Output of a DFT surrogate for real and hypothetical materials

Calculations on Ta2RuPtAlSb (R3m) with ML-r2SCAN shifted to the HSE06 gap + SOC yield a birefringence at 589 nm of 0.110. With ML-r²SCAN, we obtain for SrPd2Ag (I4/mmm) a volume of 20.0 Å³/atom. Calculations on Zn8Ni3RhAu24 (C2/m) with ML-r²SCAN yield an interband ε2 (1 eV) of 36.3. Calculations on Ca2Pd3CuY4 (P-4m2) with ML-r²SCAN yield an interband ε2 (0.5 eV) of 75.